| crystal | symmetry | system | method | remark | result |
|---|---|---|---|---|---|
| Li3Zr12Zn3Co9Pd5 | R-3m | - | ML-DFT-r2SCAN | - | bulk modulus B 123 GPa |
| interface of β-(Al₀.₇₅Ga₀.₂₅)₂O₃ with β-Al₁.₂₅In₀.₂₅Ga₀.₅O₃ on a (010) β-Ga₂O₃ substrate | - | - | an ML model of a dielectric-dependent hybrid + spin-orbit coupling | this method failed a lab check | Ec(β-Al₁.₂₅In₀.₂₅Ga₀.₅O₃) - Ec(β-Al₁.₅Ga₀.₅O₃) -0.72 eV |
| Hg₂SnSiAs₄(100) surface | I-4 | - | ML-DFT-r2SCAN | - | E_surf 0.55 J m⁻² |
| RbAu₂Ge₂ | I4/mmm | - | ML-DFT-r2SCAN | - | predicted band gap Eg 0.00 eV |
| CuTaN2 | R-3m | - | ML-DFT-r2SCAN | - | ε∞ (r2SCAN) 13.2 |
| AgGe₂ | C2/m | - | ML-DFT-r2SCAN | - | predicted band gap Eg 0.00 eV |
| AlGaHgAs₄ | I-42d | for T = 300 K | ML-DFT-r2SCAN | - | isotopically pure lattice thermal conductivity 2.64 W/m-K |
| LaMg₄Ag₁₀Au₂ | P4/mmm | - | ML-DFT-r2SCAN | - | bulk modulus B 84 GPa |
| interface of Al₀.₅₆₂₅Ga₀.₄₃₇₅As₀.₃₁₂₅Sb₀.₆₈₇₅ with GaAs on a (001) In₀.₆₂₅Al₀.₃₇₅As substrate | - | - | ML-HSE06 + spin-orbit coupling | this method failed a lab check | Ev(Al₀.₅₆₂₅Ga₀.₄₃₇₅As₀.₃₁₂₅Sb₀.₆₈₇₅) - Ev(GaAs) 0.09 eV |
| Al₂O₃ with a crystalline MoIrC₂ metal gate, with 2 interfacial O atoms per nm² | - | - | ML-DFT-r2SCAN | a learned potential made the glass | unrelaxed work of adhesion 2.06 J m⁻² |
| monolayer PtSe2 on NbC(100) | - | - | ML-r2SCAN+rVV10 | - | rigid work of separation 1.00 J m⁻² |
| BiAuSe₂(01-12) surface | R3 | - | ML-r2SCAN+rVV10 | - | IP 5.34 eV |
| Pt(111) on CaO(001) (rock salt structure) | - | - | ML-r2SCAN+rVV10 | this method failed a lab check | ideal work of separation (W_sep) 1.17 J m⁻² |
| TaPd₆Pt | I4/mmm | - | ML-DFT-r2SCAN | - | ωp 4.19 eV |
| ScAgSe₂ | P2₁2₁2₁ | - | ML-DFT-r2SCAN | - | predicted band gap Eg 1.10 eV |
| Ca₂LaNbO₆ | R3 | Co_O center | ML-DFT-HSE06 | further charges may be stable | (0/+1) defect level above the top of the valence band 3.42 eV |
| VO(PO₄) | Ama2 | - | ML-DFT-HSE06 | - | predicted band gap Eg 3.16 eV |
| NiAlCrO4 | Imma | (013) surface, from the bulk band edges | ML-r2SCAN+U | - | IP 5.85 eV |
| Cd3TeS2 | Fdd2 | F on Te's site | ML-DFT-HSE06 | further charges may be stable | (0/+1) defect level above the top of the valence band 1.65 eV |
| P-3m1 BaMg2Sb2(0001) on I41/a SrMoO4(001) | - | - | ML-r2SCAN+rVV10 | this method failed a lab check | separation work 0.74 J m⁻² |
| interface of InGaN (In content 25%) with AlGaN (Al content 6.25%) on a (10−10) GaN substrate | - | - | ML-HSE06 + spin-orbit coupling | this method failed a lab check | Ec(Al₀.₀₆₂₅Ga₀.₉₃₇₅N) - Ec(In₀.₂₅Ga₀.₇₅N) 0.66 eV |
| Nd₃Zn₂As₆ | P-1 | - | ML-DFT-HSE06 | 4f levels left out | predicted band gap Eg 0.00 eV |
| CaHgP₂O₇ | P-1 | for T = 300 K | ML-DFT-r2SCAN | - | isotopically pure lattice thermal conductivity 1.28 W/m-K |
| β-Al1.5In0.5O3/β-Ga2O3 on β-Al0.75Ga1.25O3(−201) | - | - | an ML model of a dielectric-dependent hybrid + spin-orbit coupling | this method failed a lab check | Ec(β-Ga₂O₃) - Ec(β-Al₁.₅In₀.₅O₃) -0.95 eV |
| Cr2SnO4 | R-3m | - | ML-r2SCAN+U | - | modulus of rigidity (G) 24.8 GPa |
| interface of Ba₀.₅Sr₀.₅Sn₀.₂₅Ge₀.₇₅O₃ with KNbO₃ on a (001) PbTiO₃ substrate | - | - | an ML model of a dielectric-dependent hybrid + spin-orbit coupling | this method failed a lab check | Ec(KNbO₃) - Ec(Ba₀.₅Sr₀.₅Sn₀.₂₅Ge₀.₇₅O₃) 0.74 eV |
| Cs₄Zn₃O₅ | C2/c | - | ML-DFT-r2SCAN | - | ion-clamped dielectric constant 3.60 |
| CoCr₂O₄ | Fd-3m | - | ML-PBEsol+U | - | ion-clamped dielectric constant 5.79 |
| BaLaO(AsO₄) | P-1 | - | ML-DFT-HSE06 | - | ion-clamped dielectric constant 3.17 |
| Zr₃MoN₆ | P2₁/m | N interstitial migration, path: the easiest | ML-r2SCAN on a learned potential's paths | - | activation energy for migration 1.30 eV |
| Bi3O4Br | Cmcm | - | ML-DFT-r2SCAN | - | CBM effective mass 0.42 m_e |
| CsAs₂O₆ | C2/m | - | ML-DFT-r2SCAN | - | enthalpy of formation -1.36 eV atom⁻¹ |